Task: estimate the ML-r²SCAN result for the (311) CoLiMg2 surface (space group #225).
Answer: vacuum work function 3.23 eV

Task: estimate the ML-r²SCAN result for the (0001) H2Mg4Ni2Pd4Sn surface (space group #160).
Answer: vacuum work function 4.20 eV

Task: estimate the ML-r²SCAN result for the (01-14) Ca2In6Pt surface (space group #164).
Answer: vacuum work function 3.74 eV

Task: estimate the ML-r²SCAN result for the (0001) surface of SmMg5Sb4 (space group P-3m1).
Answer: vacuum work function 2.98 eV